Values estimated by a neural network (not simulated directly)

crystal & symmetry & case & functional & remark & result \\
\hline
Cu2Sb on In2AsP(001) & - & - & ML-r2SCAN with HSE06 band edges & this method failed a lab check & electron barrier 0.0 eV \\
Fe4SiS4O4 & #146 & Si interstitial (Si_i), under the most favorable growth conditions for the defect & ML-r2SCAN+rVV10 with HSE06 band edges & further charges may be stable & formation energy with Fermi level in mid gap 3.9 eV \\
Fe4K2O7 & #162 & - & ML-r2SCAN+U & - & hole mass 2.1 m_e \\
SnGa4O7 & #31 & substitutional In on the Sn site (In_Sn) & ML-HSE06 hybrid DFT & further charges may be stable & transition level above valence band (0/-1) 2.2 eV \\
AlCdSbTe & #160 & substitutional Cr on the Al site (Cr_Al), under the most favorable growth conditions for the defect & ML-r2SCAN+rVV10 with HSE06 band edges & further charges may be stable & formation energy with Fermi level in mid gap 1.5 eV \\
MnFe2Cu & I4/mmm & (111) surface & ML-r2SCAN meta-GGA & - & work function 4.3 eV \\
Al2MgSi34C36 & #8 & - & ML-r2SCAN meta-GGA & - & bulk modulus 222 GPa \\
Cd2Se3O8 & #2 & - & an ML model of an optimally tuned hybrid with spin-orbit coupling & - & estimated band gap 5.8 eV \\
a-In50Sb16Se14Te20 & - & - & ML-r2SCAN+rVV10 & a learned potential made the glass & formation energy -0.2 eV/atom \\
K0.5Na0.5TaO3/KTaO3, coherently strained to (001)-oriented NdScO3 & - & - & an ML model of a dielectric-dependent hybrid with spin–orbit coupling & this method failed a lab check & electron barrier from the first layer into the second -0.1 eV \\
Hf3Mg & #221 & neutral Mg monovacancy (V_Mg), magnesium-rich environment & ML-r2SCAN meta-GGA & - & formation energy 2.0 eV \\
Au4Pt3Ru2 & P2/m & - & ML-r2SCAN meta-GGA & - & plasma frequency 4.8 eV \\
Be3ZnTe4 & #215 & substitutional N on the Te site (N_Te) & ML-r2SCAN with HSE06 band edges & further charges may be stable & transition level above valence band (0/-1) 0.1 eV \\
PdMn5Mo6 & #71 & - & ML-r2SCAN meta-GGA & - & estimated band gap 0.0 eV \\
Pb6Cd4Ti5Zr5O30 & #143 & - & ML-r2SCAN meta-GGA & - & formation energy -2.6 eV/atom \\
(10-2)-oriented Pd3In2Ca3Ba5O15 surface & #2 & - & ML-r2SCAN meta-GGA & - & ionization potential 3.4 eV \\
(001)-oriented CuGeO3 surface & #51 & - & ML-r2SCAN+U+rVV10 & - & ionization potential 7.4 eV \\
(11-20)-oriented SbS2 surface & #164 & - & ML-r2SCAN+rVV10 & - & surface energy 0.2 J/m2 \\
Ga3CuAs2Te2 & #115 & substitutional Mn on the Ga site (Mn_Ga) & an ML model of the study of a defect (r2SCAN+rVV10, against HSE06's band edges) & further charges may be stable & defect's formation energy in mid-gap, under the growth that favours it 0.2 eV \\
ML MoSi2N4 on a Ga(010) electrode & - & - & ML-r2SCAN+rVV10 & - & unrelaxed work of separation 0.3 J/m² \\
(103)-oriented Co2GdGe2 surface & #139 & - & ML-RPBE & - & adsorption energy of F by RPBE -1.3 eV \\
Y2PbTe4 & #12 & - & ML-r2SCAN+rVV10 & - & shear modulus 18 GPa \\
SiGe (78.125% Ge)/SiGe (9.375% Ge), coherently strained to (001)-oriented Ge & - & - & ML-HSE06 with spin–orbit coupling & this method failed a lab check & hole barrier from the first layer into the second 0.3 eV \\
Ni7GeSi2 & #139 & Ni vacancy (V_Ni) diffusion, path: the easiest & ML-r2SCAN on a learned potential's paths & - & migration barrier 0.9 eV \\